Values estimated by a neural network for possibly hypothetical materials.

ML-r²SCAN+rVV10 with HSE06 band edges run on Mg₃Te₂Se [Cc], europium incorporated on the magnesium sublattice (EuMg), in the growth that favours it most (remark: further charges may be stable) finished: formation energy in the -1 charge state with the Fermi level at the valence band maximum = 4.4 eV
ML-r²SCAN with HSE06 band edges run on SrCF [C2/m], sulfur incorporated on the fluorine sublattice (SF), in the growth that favours it most (remark: further charges may be stable) finished: formation energy in the -1 charge state with the Fermi level at the valence band maximum = 6.3 eV
ML-r²SCAN+rVV10 with HSE06 band edges run on tin disulfide [R3̄m], carbon incorporated on the tin sublattice (CSn), in the growth that favours it most (remark: further charges may be stable) finished: formation energy in the -1 charge state with the Fermi level at the valence band maximum = 4.6 eV
ML-r²SCAN with HSE06 band edges run on ErBiS₃ [Pnma], bismuth vacancy defect (VBi), in the growth that favours it most (remark: further charges may be stable) finished: formation energy in the -1 charge state with the Fermi level at the valence band maximum = 2.9 eV
ML-r²SCAN with HSE06 band edges run on cuprite cuprous oxide, chromium incorporated on the copper sublattice (CrCu), in the growth that favours it most (remark: further charges may be stable) finished: formation energy in the -1 charge state with the Fermi level at the valence band maximum = 5.3 eV
ML-r²SCAN with HSE06 band edges run on Ca5SeS4 [C2/m], interstitial H, in the growth that favours it most (remark: further charges may be stable) finished: formation energy in the -1 charge state with the Fermi level at the valence band maximum = 4.2 eV
ML-r²SCAN with HSE06 band edges run on Cu2MgSiSe3S [Cm], F on Se's site, in the growth that favours it most (remark: further charges may be stable) finished: formation energy in the -1 charge state with the Fermi level at the valence band maximum = 3.9 eV
ML-r²SCAN with HSE06 band edges run on copper gallium sulfide [I4̄2d], magnesium incorporated on the gallium sublattice (MgGa), in the growth that favours it most (remark: further charges may be stable) finished: formation energy in the -1 charge state with the Fermi level at the valence band maximum = 1.0 eV
ML-r²SCAN+rVV10 with HSE06 band edges run on Mg₂B₂Te₂Mo₂O₁₅ [R3m], antisite tellurium on the molybdenum sublattice (TeMo), in the growth that favours it most (remark: further charges may be stable) finished: formation energy in the -1 charge state with the Fermi level at the valence band maximum = 4.4 eV
ML-r²SCAN with HSE06 band edges run on Sc2O3 [P63cm], O on Sc's site, in the growth that favours it most (remark: further charges may be stable) finished: formation energy in the -1 charge state with the Fermi level at the valence band maximum = 7.0 eV
ML-r²SCAN with HSE06 band edges run on Th₂N₂Se [P6₃/mmc], nitrogen self-interstitial (Nᵢ), in the growth that favours it most (remark: further charges may be stable) finished: formation energy in the -1 charge state with the Fermi level at the valence band maximum = 4.4 eV
ML-r²SCAN with HSE06 band edges run on CuZn2AlS4 [I-42m], Cu vacancy, in the growth that favours it most (remark: further charges may be stable) finished: formation energy in the -1 charge state with the Fermi level at the valence band maximum = 1.3 eV